Machine-learning estimates, not calculations

film of Cmc2_1 Sr2Nb2O7 (010) on P4_32_12 Cu2S (101)
functional: surrogate r2SCAN+rVV10
work of separation: 0.49 J m-2

film of R-3m SrSn2As2 (0001) on Fd-3m Bi2Ir2O7 (111)
functional: surrogate r2SCAN+rVV10
work of separation: 1.02 J m-2

film of Pnma TiSi (210) on Fm-3m Rb2O (100)
functional: surrogate r2SCAN+rVV10
remark: this method failed a lab check: work of separation
work of separation: 0.5 J m-2

film of Fm-3m LaMg3 (100) on I4_1md NbAs (001)
functional: surrogate r2SCAN+rVV10
work of separation: 3.09 J m-2

film of I-43m Pd16S7 (110) on P6_3/mmc V2GaC (0001)
functional: surrogate r2SCAN+rVV10
work of separation: 4.36 J m-2

P63/mmc Tl(0001) on C2/m As2Te3(001)
functional: surrogate r2SCAN+rVV10
remark: this method failed a lab check: work of separation
work of separation: 0.54 J m-2

film of Pm-3m LaPb3 (100) on I4/mmm Na2HgO2 (001)
functional: surrogate r2SCAN+rVV10
remark: this method failed a lab check: work of separation
work of separation: 1.25 J m-2

film of P6/mmm ScB2 (0001) on Pm-3m ScAl3 (110)
functional: surrogate r2SCAN+rVV10
work of separation: 4.16 J m-2

film of F-43m GaAs (110) on P-3m1 CaMg2Bi2 (0001)
functional: surrogate r2SCAN+rVV10
work of separation: 0.76 J m-2

film of Pm-3m HoTl (111) on Cmce P (010)
functional: surrogate r2SCAN+rVV10
remark: this method failed a lab check: work of separation
work of separation: 1.79 J m-2

film of Fm-3m HoS (100) on Pmn2_1 Cu2MgSiS4 (010)
functional: surrogate r2SCAN+rVV10
remark: this method failed a lab check: work of separation
work of separation: 0.78 J m-2

Pm-3m ThTe(110) on Cmcm NiB(111)
functional: surrogate r2SCAN+rVV10
work of separation: 2.46 J m-2

film of Im-3m Ir3Ge7 (100) on Pnnm PtGe2 (110)
functional: surrogate r2SCAN+rVV10
work of separation: 1.97 J m-2

film of P6/mmm YGa2 (10-11) on Fm-3m Li2Te (111)
functional: surrogate r2SCAN+rVV10
remark: this method failed a lab check: work of separation
work of separation: 0.73 J m-2

film of Fm-3m Cu (100) on Pm-3m PdCu3 (100)
functional: surrogate r2SCAN+rVV10
work of separation: 4.16 J m-2

film of Pm-3m ScAl3 (100) on P6/mmm YCu5 (10-10)
functional: surrogate r2SCAN+rVV10
work of separation: 2.99 J m-2

film of P-31m Ta2N (11-2-1) on I4/mmm HfH2 (101)
functional: surrogate r2SCAN+rVV10
work of separation: 3.21 J m-2

film of Cmcm CaAg (111) on R-3m Ba2PCl (01-12)
functional: surrogate r2SCAN+rVV10
remark: this method failed a lab check: work of separation
work of separation: 0.64 J m-2

TiAl (101) on an Y2Si2O7 (111) substrate
functional: surrogate r2SCAN+rVV10
remark: this method failed a lab check: a work of adhesion's change between two substrates
work of separation: 1.29 J m-2

film of P6_3/mmc MoTe2 (0001) on P6_3/mmc Zr2N2S (0001)
functional: surrogate r2SCAN+rVV10
work of separation: 0.6 J m-2

P-3m1 TiSe2(0001) on P-1 Te3SeO8(001)
functional: surrogate r2SCAN+rVV10
remark: this method failed a lab check: work of separation
work of separation: 0.22 J m-2

Fm-3m LaSe(100) on Pnma YF3(010)
functional: surrogate r2SCAN+rVV10
remark: this method failed a lab check: work of separation
work of separation: 0.67 J m-2

Pm-3m TbHg(110) on Im-3m K(110)
functional: surrogate r2SCAN+rVV10
work of separation: 0.75 J m-2

film of Pm-3n W (110) on P6/mmm LaZn5 (11-21)
functional: surrogate r2SCAN+rVV10
work of separation: 3.37 J m-2

film of P4/mbm Ta3B2 (100) on P4_12_12 Ti5Si4 (100)
functional: surrogate r2SCAN+rVV10
work of separation: 5.15 J m-2

film of P6_3/mcm Zr5Ge3 (0001) on R-3m Ge4As2Te7 (0001)
functional: surrogate r2SCAN+rVV10
remark: this method failed a lab check: work of separation
work of separation: 2.53 J m-2

film of Pm-3m HoHg (110) on I4/mmm K2MgH4 (001)
functional: surrogate r2SCAN+rVV10
remark: this method failed a lab check: work of separation
work of separation: 0.61 J m-2

film of Pm-3m TmTl (111) on P-3m1 HfTe2 (0001)
functional: surrogate r2SCAN+rVV10
work of separation: 1.26 J m-2

film of I-43m Li3NbO4 (100) on F-43m ZnTe (100)
functional: surrogate r2SCAN+rVV10
work of separation: 0.55 J m-2

film of Pnma Cr3C2 (001) on Fm-3m LaSe (100)
functional: surrogate r2SCAN+rVV10
work of separation: 2.07 J m-2

film of Amm2 BaTiO3 (100) on P4_2/mnm MnO2 (100)
functional: surrogate r2SCAN+rVV10
work of separation: 1.31 J m-2

film of Fd-3m Ge (110) on R-3 ZnSnF6 (01-12)
functional: surrogate r2SCAN+rVV10
work of separation: 0.59 J m-2